The numbers that follow are not calculations or measurements: all are machine-learned estimates of what the specified method would give. Some random noise has been added.

Density functional theory with estimated HSE puts the incremental binding energy (separate cluster and interstitial minus the combined complex, all neutral) for the complex formed when the Al_i defect joins the AlV complex in Si at 4.65 eV.
For the incremental interstitial binding energy of the dopant-decorated vacancy GeV in diamond cubic Si (Fd3̄m, cubic) with W at an interstitial site attached (remark: all defects neutral), estimated HSE yields 3.17 eV.
In the estimated HSE description of a defect pair of interstitial Ag and a substitutional Cr impurity at the Ge site (Ag_i–Cr_Ge) in zinc-blende Si0.5Ge0.5 (ordered alloy phase), the binding energy (positive if they attract) (between neutral defects) is 2.4 eV.
Based on estimated HSE, the Eb for neutral pair from neutral constituents (positive means attraction) for the Na-N pair (Na(Ge)–N(i)) in zinc-blende Si0.5Ge0.5 (ordered mixed crystal) is estimated at 2.5 eV.
Within estimated HSE, the binding energy (positive if they attract) (between neutral defects) for the complex formed by interstitial nickel and a selenium-for-germanium substitution in zinc-blende Si0.5Ge0.5 (alloy in an ordered configuration) comes to 0.70 eV.
Estimated HSE predicts the binding energy of the complex (positive if bound) for neutral pair from neutral constituents for F on Si's site next to interstitial Ag in diamond cubic Si (Fd-3m) to be 3.0 eV.
The estimated HSE value of the association energy (energy cost of separating the pair) for neutral defects for vanadium on Si's site next to interstitial vanadium in diamond cubic Si (Fd-3m) is 2.1 eV.
Turning to a silver-on-silicon substitution complexed with a calcium-on-silicon substitution in zinc blende SiGe (F-43m, ordered mixed crystal), the estimated HSE pairing energy (neutral defects, positive if bound) amounts to about 0.76 eV.
Applied to the defect in diamond-cubic Ge (Fd-3m) made by adding the Ag_i defect to the Ga4V complex, estimated HSE gives the sequential binding energy (energy with which the preformed neutral cluster holds one further neutral interstitial) as about 3.1 eV.
The table lists the estimated HSE pair binding energy (neutral pair from neutral constituents, energy cost of separating the pair) for a Fe–W defect pair (Fe_{i}–W_{Si}) in zinc-blende GeSi (F-43m, no. 216, ordered alloy) as 2.6 eV.
For a system consisting of an antimony substitutional neighboring interstitial nickel in α-germanium, the estimated HSE pair binding energy (neutral pair from neutral constituents, positive means attraction) is about 0.4 eV.
For a system consisting of a substitutional Te impurity complexed with a substitutional Ti impurity in Ge, the estimated HSE pairing energy (isolated defects minus complex) for neutral defects is about 1.2 eV.
The value we adopt for the estimated HSE neutral-interstitial binding energy of one Mo atom in an interstitial position held at a single Zn4V defect in diamond-cubic Ge (Fd-3m) is 2.5 eV.
As for a vacancy with two As on neighbouring lattice sites in diamond-cubic Ge (Fd-3m) after capturing a single C interstitial (remark: all defects neutral), the interstitial-to-cluster binding energy with estimated HSE comes out at about 2.8 eV.
With the estimated HSE functional, the interstitial-to-cluster binding energy for the Na interstitial bound to the vacancy-dopant cluster Se4V in diamond-cubic Ge (remark: all defects neutral) works out to 2.3 eV.
Method: estimated HSE; property: binding energy of the complex (neutral pair from neutral constituents, energy cost of separating the pair); structure: the Nb_Si–F_i center in zinc blende SiGe (F-43m, an ordered alloy); value: 2.22 eV.
